Task: estimate the ML-r2SCAN with HSE06 band edges result for Nb on Hf's site in Ca2HfTiO6 (P4mm) (in the growth that favours it most) (remark: further charges may be stable).
Answer: formation energy in the +1 charge state with the Fermi level at the valence band maximum -2.58 eV